Machine-learning estimates, not calculations

estimated r2SCAN+rVV10 run on P42/mnm CoGa3(100) on Fm-3m Xe(100) (remark: this method failed a lab check: work of separation) finished: work of separation = 0.2 J/m²
estimated r2SCAN+rVV10 run on film of Co2Al9(101) (P2_1/c) on Mo3Ga(111) (Pm-3n) finished: work of separation = 4.3 J/m²
estimated r2SCAN+rVV10 run on film of ZrRu(100) (Pm-3m) on terbium vanadate (110) (I4_1/amd) (remark: this method failed a lab check: work of separation) finished: work of separation = 2.5 J/m²
estimated r2SCAN+rVV10 run on film of dirhodium phosphide (100) (Fm-3m) on strontium bromide (001) (P4/n) (remark: this method failed a lab check: work of separation) finished: work of separation = 0.9 J/m²